ML estimates for known or invented materials (not simulated directly).

With ML-DFT (r2SCAN), we obtain for MgTi6Ru7 [R-3, rhombohedral] a plasma frequency of 4.41 eV. Calculations on Cd7Sb3O2 [I4/mmm] with ML-r²SCAN+rVV10 yield a plasma frequency of 2.93 eV. Calculations on SrTh3Zn42Ir2 [I41/amd] with ML-DFT (r2SCAN) yield a plasma frequency of 3.00 eV. With ML-DFT (r2SCAN), we obtain for V4Ru5 [C2/m] a plasma frequency of 3.20 eV. Calculations on TiTaNiHo [P-6m2, hexagonal] with ML-DFT (r2SCAN) yield a plasma frequency of 2.83 eV. Calculations on Ca3Pd4Sn4 [I-43m] with ML-DFT (r2SCAN) yield a plasma frequency of 3.28 eV. With ML-DFT (r2SCAN), we obtain for Y5CuAg6 [P4/mmm] a plasma frequency of 4.54 eV. With ML-DFT (r2SCAN), we obtain for Y2CoGa2 [C2/m, monoclinic] a plasma frequency of 1.93 eV. Calculations on LaY2In2 [P4/mbm, tetragonal] with ML-DFT (r2SCAN) yield a plasma frequency of 2.51 eV. Calculations on SrAg8Ga4 [I4/mmm, tetragonal] with ML-DFT (r2SCAN) yield a plasma frequency of 5.33 eV. With ML-DFT (r2SCAN), we obtain for Sr2AgZn3Al4 [P-4m2, tetragonal] a plasma frequency of 5.53 eV. With ML-DFT (r2SCAN), we obtain for MnPt12Au3 [P4/mmm, tetragonal] a plasma frequency of 5.28 eV. With ML-DFT (r2SCAN), we obtain for TiPdRuSe4 [P2/m, monoclinic] a plasma frequency of 2.06 eV. Calculations on YScWAu [F-43m, cubic] with ML-DFT (r2SCAN) yield a plasma frequency of 4.23 eV. With ML-DFT (r2SCAN), we obtain for Nb2VRu3 [P4/mmm] a plasma frequency of 4.23 eV. Calculations on HfZr3Mn8 [P-3, trigonal] with ML-DFT (r2SCAN) yield a plasma frequency of 1.51 eV.